Sn2Te3(001) slab in No. 8 / ML-r²SCAN / specific surface energy: 0.09 J/m^2
C17Cl21N in No. 119 / ML-r2SCAN+rVV10 / CBM effective mass: 3.6 m_0
CN in No. 194, N-site vacancy (V_N) / ML-DD-RSH-CAM (remark: further charges may be stable) / acceptor level (0/-) above E_v: 3.73 eV
Ca4Se3S in No. 166 / ML-r2SCAN+rVV10 / formation enthalpy: -2.38 eV per atom
BiMoO4F in No. 12 / ML-r²SCAN / static dielectric constant ε_0: 17.1
amorphous 91.3GeO2·8.7Ta2O5 / an ML model of a learned potential / mass density ρ_m: 3.82 g/cm3
YGa2B2C in No. 164 / ML-PBEsol + spin-orbit coupling / electrical resistivity at 300 K: 17.5 micro-ohm cm
a-B0.72Hf0.28O0.656N0.656 / ML-r2SCAN+rVV10 (remark: a learned potential made the glass) / formation energy per atom: -1.95 eV per atom